Machine-learning estimates, not calculations

| Formula | Functional | Remark | Work of separation [J/m²] |
|---|---|---|---|
| tetragonal Ti5Te4(110) on a tetragonal SrGa4(103) substrate | ML-estimated r²SCAN+rVV10 | - | 0.92 |
| tetragonal Mo2N(100) on a cubic Ca(110) substrate | ML-estimated r²SCAN+rVV10 | - | 1.72 |
| interface between Fe(110) and C40-type VSi2(11−21) | ML-estimated r²SCAN+rVV10 | this method has passed no lab check, and failed one on pairs that react | 4.28 |
| interface between Fe(110) and paratellurite-type TeO2(101) | ML-estimated r²SCAN+rVV10 | this method failed a lab check: a work of adhesion's change between two substrates | 1.8 |
| hexagonal Hf5Al3N(10-10) on a full-Heusler Co2FeSi(110) substrate | ML-estimated r²SCAN+rVV10 | - | 4.03 |
| cubic LaP(100) on a cubic AgSbF6(100) substrate | ML-estimated r²SCAN+rVV10 | - | 1.36 |
| hexagonal Mg(0001) on a β-DyH2(111) substrate | ML-estimated r²SCAN+rVV10 | - | 1.05 |
| tetragonal AgLaOS(001) on an orthorhombic perovskite BaPbO3(100) substrate | ML-estimated r²SCAN+rVV10 | - | 1.03 |
| cubic Ta3Al2C(110) on an orthorhombic Fe3Al2Si4(010) substrate | ML-estimated r²SCAN+rVV10 | - | 4.16 |
| t-HfO2(001) on a cubic GaSb(110) substrate | ML-estimated r²SCAN+rVV10 | - | 0.51 |
| Pbam Bi2Al4O9(100) on Fddd Ag2SeO4(011) | ML-estimated r²SCAN+rVV10 | - | 0.81 |
| cubic LaSe(100) on an orthorhombic AuSn4(010) substrate | ML-estimated r²SCAN+rVV10 | - | 1.43 |
| P212121 Ag2GeO3(011) on Pm-3m KHgF3(110) | ML-estimated r²SCAN+rVV10 | - | 0.98 |
| orthorhombic FeSe2(101) on a cubic TiPtGe(110) substrate | ML-estimated r²SCAN+rVV10 | - | 1.79 |
| α-GaGeTe(0001) on an orthorhombic Ba2ZnBi2(110) substrate | ML-estimated r²SCAN+rVV10 | - | 0.35 |
| cubic GeTe(110) on a tetragonal XeF2(101) substrate | ML-estimated r²SCAN+rVV10 | - | 0.29 |